Approximate values: calculated results with some random noise added.

Note that the approximate HSE06 [0 1 0] migration barrier for Ga migration by the vacancy mechanism in TiO2 (I41/amd, anatase, on Ti's site, paired with a vacancy of Ti, charge -5) (remark: The guest and the vacancy have formal charges of one sign, so they may repel, and be kept together only by the definition) is 2.36 eV.
The approximate r²SCAN data give the GB segregation free energy for Co alloyed with Sb (T = 650 K) as about -1.1 eV.
Using approximate r²SCAN, we find that the vacancy formation energy E_f for vacancy-mediated molybdenum diffusion on the iridium sublattice in Ir (Fm-3m, fcc) is 1.54 eV.
Going by approximate r²SCAN, the migration energy in the (-1 0 2) plane for Na migration by the interstitial mechanism in ZrO2 (P21/c, monoclinic, charge +1) should be about 2.64 eV.
We report the approximate r2SCAN+rVV10 ideal work of separation for monoclinic La2SiO5(100)/rhombohedral BaTiF6(10-10) as 0.34 J m-2.
If approximate r2SCAN+rVV10 with HSE06 band edges is used for the 2D heterostructure WSi2N4/GeSe, the resulting conduction band offset of WSi2N4 with respect to GeSe is 0.02 eV.
The entry for interstitial O in 4H-SiC (P63mc) records the approximate HSE06 Ec − ε(2-/0) as about 0.9 eV.
The approximate HSE06 data give the ε(1-/0) − Ev for Cl on S's site next to a vacancy of S in 2H-WS2 (P63/mmc) as about 1.0 eV.
For reference, the approximate HSE06 metastable Ec − ε(4-/3-) for a carbon-on-oxygen substitution next to a carbon-on-oxygen substitution in quartz (O2Si) (P3221) (remark: C_O–C_O(-4) may not be converged) is 1.09 eV.
Here the metastable ε(2+/3+) − Ev for P on N's site next to interstitial N in wurtzite GaN (P63mc) (remark: P_N–N_i(+3) has rearranged away from the named sites) is given by approximate r²SCAN as 1.07 eV.
Our approximate r2SCAN+rVV10 with HSE06 band edges estimate of the conduction band offset of SiS2 with respect to InGa3N4 for monoclinic InGa3N4(010) [wurtzite (11-20)] covered by orthorhombic SiS2(010) is about -0.31 eV.
Approximate r2SCAN+rVV10 with HSE06 band edges | orthorhombic CaB2O4(001) covered by cubic CdSe(110) | valence band offset of CdSe with respect to CaB2O4 | 1.79 eV
Based on approximate HSE06, the association energy (neutral pair from neutral constituents, > 0 is attractive) for Ga on Zr's site next to Hf on Zr's site in monoclinic ZrO2 (P21/c) is estimated at about 0.41 eV.
Within the approximate PBE0 approximation, the ε(2+/4+) − Ev for Cl on O's site next to N on O's site in β-Ga2O3 (C2/m) (remark: Cl_O–N_O(+4) may not be converged) takes the value 0.83 eV.
According to approximate HSE06, the metastable Ec − ε(1+/2+) for a silicon-on-scandium substitution next to a silicon-on-scandium substitution in C-type O3Sc2 equals about 0.72 eV.
At the approximate r²SCAN level, the interfacial segregation energy (Si bulk reference) for the Si0.5Ge0.5/Si(111) heterojunction with F incorporated interstitially at the interface (1.95×10¹⁴ per cm²) (remark: the alloy is an ordered stand-in) is 0.07 eV.
For reference, the approximate HSE06 association energy ((Cu_Ga–In_Ga)^{2-} from Cu_Ga^{2-} + In_Ga^{0}, > 0 is attractive) for an indium-on-gallium substitution next to a copper-on-gallium substitution in zincblende AsGa (F-43m) is 0.12 eV.
